A fitted model's guesses for possibly hypothetical materials

1. Sr2ZnPdO5 (Cmc21), Nd on Pd's site: ML-DD-RSH-CAM (remark: further charges may be stable; 4f levels left out) donor level (0/+1) above Ev 0.5 eV
2. InCuS₂ (I4̄2d), S_In: ML-r²SCAN with HSE06 band edges (remark: further charges may be stable) donor level (0/+1) above Ev 0.3 eV
3. Cd₃Mg₂Se₅ (I4̄m2), In_Cd: ML-HSE06 (remark: further charges may be stable) donor level (0/+1) above Ev 2.2 eV
4. SnSe (Pnma), F_Se: ML-HSE06 (remark: further charges may be stable) donor level (0/+1) above Ev 1.0 eV
5. AlSbO₄ (C2/m), Sbᵢ: ML-r²SCAN with HSE06 band edges (remark: further charges may be stable) donor level (0/+1) above Ev 4.0 eV
6. ZrZn₄N₄ (P1̄), Cr_Zr: ML-HSE06 (remark: further charges may be stable) donor level (0/+1) above Ev 0.9 eV
7. Zn₃Zr₇Ge₂O₂₁ (I4/m), V_Ge: ML-r²SCAN with HSE06 band edges (remark: further charges may be stable) donor level (0/+1) above Ev 1.4 eV
8. Sc₃YO₆ (P2₁/m), Cl_O: ML-HSE06 (remark: further charges may be stable) donor level (0/+1) above Ev 4.3 eV